Approximate values from a learned model for materials that may not exist.

ordered Sc₀.₅Al₀.₅Ti₃N₅ (space group P6₃/mmc) | ML-HSE06 | ion-clamped dielectric constant 9.9
Ba₂MnNbO₆ (space group R3) | ML-r2SCAN+U and HSE06 | ion-clamped dielectric constant 5.13
La3TaO7 (space group C2221) | ML-HSE06 | ion-clamped dielectric constant 4.10
BaLu₂Al₂O₇ (space group I4/mmm) | ML-r2SCAN | ion-clamped dielectric constant 3.93
FeMo₂Se₄ (space group P-1) | ML-HSE06 | ion-clamped dielectric constant 14.7
CdTiMoO6 (space group Pbcn) | ML-r2SCANh | ion-clamped dielectric constant 5.08
CdSbAsH₄O₄ (space group P-1) | ML-HSE06 | ion-clamped dielectric constant 3.44
SnTi₂O₅ (space group Pmmn) | ML-r2SCAN | ion-clamped dielectric constant 5.08